formula, space group, functional, estimated VBM–CBM gap [eV]
As4 N12 Ti3 Zr9, #162, ML-HSE06 hybrid DFT, 0.00
Mg3 O4 Zn1, #65, ML-HSE06 hybrid DFT, 5.18
AcI2Cl, Cmcm, ML-HSE06 hybrid DFT, 3.94
CsLa2SbO2, P-3m1, ML-HSE06 hybrid DFT, 0.97
Al2 Ba6 F30 Sn3, #149, ML-HSE06 hybrid DFT, 7.70
C13H13VN2O3, #2, ML-HSE06 hybrid DFT, 3.24
Fe1 Ga1 Ru1 Si1, #216, ML-HSE06 hybrid DFT, 0.00
Li1 P1 Ra1, #62, ML-HSE06 hybrid DFT, 1.45
Cu1 In1 Te1, #129, ML-HSE06 hybrid DFT, 0.00
radium chloride, #225, ML-HSE06 hybrid DFT, 6.44
N3 Na1 Sn2, #36, ML-G0W0 with spin-orbit coupling, 1.88
As2 Be1 Ge1 N4, #82, ML-G0W0 with spin-orbit coupling, 2.94
As2 In9 P6 Sb1, #115, ML-HSE06 hybrid DFT, 0.74
Al8 Bi1 In3 P12, #1, ML-DD-RSH-CAM with spin-orbit coupling, 1.04
La3 Rb4 S8 Y1, #166, ML-HSE06 hybrid DFT, 3.40
B2 Li3 O6 Y1, #14, ML-HSE06 hybrid DFT, 6.78
ZrTiBr8, C2, ML-HSE06 hybrid DFT, 2.72
SrAl2C2, P-3m1, ML-HSE06 hybrid DFT, 1.21
Co3 Mn2 S8 Zn3, #59, ML-GW (G0W0 from r²SCAN), 1.59
Ni1 S6 Ta2, #36, ML-HSE06 hybrid DFT, 0.28
Ba1 Mg1 O4 Ra2, #26, ML-HSE06 hybrid DFT, 3.60
K3 O6 Pt1, #12, ML-GW (G0W0 from r²SCAN), 1.19
Cs2 F4 Sr1, #119, ML-HSE06 hybrid DFT, 7.66
Na2 Rb1 S4 V1, #121, ML-DD-r²SCANH with spin-orbit coupling, 3.27